Surrogate-model predictions for possibly hypothetical materials

Cs2RbHg2F7 (cesium rubidium mercury fluoride) (I4/mmm, No. 139)
functional: ML-DFT-HSE06
estimated band gap Eg: 3.13 eV

SrLa2PtO6 (strontium lanthanum platinum oxide) (P21/c, No. 14)
functional: ML-DFT-HSE06
estimated band gap Eg: 3.87 eV

V3SbAs6O24 (P1, No. 1)
functional: ML-DFT-HSE06
estimated band gap Eg: 2.80 eV

Rb2Mg3Cl8 (rubidium magnesium chloride) (C2/m, No. 12)
functional: ML-DFT-HSE06
estimated band gap Eg: 6.39 eV

SrPoO3 (P212121)
functional: ML-DFT-HSE06
estimated band gap Eg: 3.52 eV

K4Na4MgHg5Te4O4 (R-3m)
functional: ML-DFT-HSE06
estimated band gap Eg: 1.62 eV

CdLa2SiSe3S (Cm, No. 8)
functional: ML-DFT-HSE06
estimated band gap Eg: 1.18 eV

Mg3MnAu6 (P21/m)
functional: ML-DFT-HSE06
estimated band gap Eg: 0.00 eV

AlRbTiF7 (aluminum rubidium titanium fluoride) (P21/c, No. 14)
functional: ML-DFT-HSE06
estimated band gap Eg: 3.53 eV

SiNi3P4O15 (P-43m, No. 215)
functional: ML-GW (G₀W₀@r2SCAN)
estimated band gap Eg: 5.58 eV

NbBi8Sb7O32 (P-1, No. 2)
functional: ML-DFT-HSE06
estimated band gap Eg: 3.93 eV

Hg2InSbSe2 (R3, No. 146)
functional: ML-HSE06 with spin-orbit coupling
estimated band gap Eg: 0.14 eV